Please note that all values here are machine-learned estimates of the indicated method's results, not actual calculations or measurements. Some random noise has been added.

This section concerns one carbon atom adsorbed on the sheet and substitutional nitrogen on the S site on neighbouring sites in single-layer WS2, whose neutral-state binding energy in estimated HSE06 hybrid DFT is about 1.48 eV.
Applied to the Au-P pair (Au_i–P_Si) in β-silicon nitride (P63/m, hexagonal), estimated HSE06 hybrid DFT gives the pairing energy (neutral defects, positive = bound) as 3.1 eV.
The estimated HSE06 hybrid DFT data give the pair binding energy (neutral defects, energy cost of separating the pair) for a pair made of beryllium at the lanthanum position and antimony at the oxygen position in hexagonal La2O3 as 2.8 eV.
Using estimated r2SCAN meta-GGA, we find that the segregation energy (negative when the best interface site is more stable than a site inside the semiconductor) for the Er/Si(110) heterointerface hosting nitrogen on the Si sublattice (remark: an idealized interface) is -4.0 eV.
In the case of Re(0001) bonded to Si3N4(0001) (β-silicon nitride type) with silicon at 0.71 monolayer coverage in between (remark: not checked against measurements), the work of separation (relaxed, with the impurity staying on whichever surface gives the lower energy) from estimated r2SCAN meta-GGA is about 3.0 J/m2.
For an overlayer of TiN(001) on CrB-type NbB(010) with 3.6 sulfur atoms per square nanometre at the buried interface (remark: this method has passed no lab check, and failed one on pairs that react), estimated r2SCAN+rVV10 gives the film-substrate work of separation (including relaxation, with the impurity remaining on the surface where it is more stable) as 0.67 J/m2.
Estimated HSE06 hybrid DFT | the complex formed by an In substitutional and a Fe substitutional (In_Ge–Fe_Ge) in α-germanium | binding energy for neutral pair from neutral constituents (positive if bound) | about 0.27 eV
The bulk-to-interface segregation energy for one boron atom in place of a host Si atom at the junction of Y2In (relaxed from COD 1539401) and Si(111) (remark: an idealized interface), according to estimated r2SCAN meta-GGA, is -1.1 eV.
For reference, the estimated HSE06 hybrid DFT pairing energy for neutral pair from neutral constituents (positive if bound) for Co replacing Si next to Cr at an interstitial site (Co_Si–Cr_i) in zinc-blende SiGe (ordered alloy) is 1.92 eV.
With the estimated r2SCAN meta-GGA functional, the segregation energy (final minus initial energy as the dopant leaves the semiconductor interior for the best interface site) for an interstitial fluorine atom at the interface between Zr2Ag (relaxed from COD 1509570) and Si(100) (remark: an idealized interface) works out to -2.3 eV.
With exchange and correlation described by estimated r2SCAN+rVV10, the relaxed film-substrate work of separation for an overlayer of Au(111) on lithium niobate-type LiNbO3(11-20) with boron at a dose of 2.4e14 cm^-2 at the buried interface (remark: this method failed a lab check: a work of adhesion's change between two substrates) is 1.18 J/m2.
For Hf on Ga's site next to interstitial H in InGaZnO4 (P2/m, an ordered alloy), the complex binding energy (neutral defects, isolated defects minus complex) at the estimated HSE06 hybrid DFT level of theory is about 0.94 eV.
The segregation energy (minimum dopant energy over interface sites minus its energy within the semiconductor) for a substitutional gallium atom at the buried interface of Y3Ge5 (AlB2 type with ordered vacancies)-covered Si(111) (remark: an idealized interface), according to estimated r2SCAN meta-GGA, is about -0.7 eV.
The estimated HSE06 hybrid DFT prediction for the binding energy (positive if they attract) (between neutral defects) of interstitial O next to interstitial Pt in MgO (Fm-3m) is 3.6 eV.
The estimated HSE06 hybrid DFT binding energy (neutral defects, positive means attraction) for F on Se's site next to interstitial Cu in zinc-blende ZnSe (F-43m) is 0.4 eV.
Question: For beryllium at a site normally held by Si at an interface site in the Y (hcp)/Si(110) stack (remark: an idealized interface), what is the best-site segregation energy in estimated r2SCAN meta-GGA? Answer: -1.7 eV.
Applied to the defect in germanium made by adding copper at an interstitial site to the vacancy-dopant cluster In4V, estimated HSE06 hybrid DFT gives the neutral-interstitial binding energy as 1.3 eV.
With the estimated HSE06 hybrid DFT functional, the association energy (positive if bound) for neutral pair from neutral constituents for As-site Se next to As-site Si (Se_{As}–Si_{As}) in CuAu-I ordered GaInAs2 (ordered alloy) works out to 1.0 eV.
